Crystal	Symmetry	Case	Method	Result
Cd2(TeO3)I2	Pnma	at 300 K	ML-r2SCAN	isotopically pure lattice thermal conductivity 0.77 W/mK
AuCu5Ge5BO18	P1	-	ML-r2SCAN	mh* 10.6 m₀
Y6Se3S2	C2/m	-	ML-r2SCAN	formation enthalpy -1.93 eV/atom
LiMn2AsO6	R3	-	ML-r²SCAN+U	formation enthalpy -1.87 eV/atom
CuYS3	Pnma	at 300 K	ML-r2SCAN	isotopically pure lattice thermal conductivity 2.93 W/mK
monolayer BiOI on VTe2	-	-	ML-r²SCAN+rVV10	ideal work of separation (unrelaxed) 0.23 J m-2
CrTiP4	P21212	-	ML-r2SCAN	formation enthalpy -0.60 eV/atom
Pd impurity in HCP Co at T = 450 K	-	-	ML-r2SCAN	grain-boundary segregation free energy ΔG_seg -0.26 eV
AgRuS3	Pca21	(101) surface	ML-RPBE	hydrogen adsorption energy calculated with the RPBE functional -0.28 eV
Mg4La2NaKH16	P-3	-	ML-r2SCAN	mh* 1.47 m₀
Pt5VTi2	Ibam	(1 0 1) facet	ML-r2SCAN	workfunction 4.74 eV
SrAgCu	Pnma	neutral Ag vacancy, Ag-rich	ML-r2SCAN	defect formation energy 0.68 eV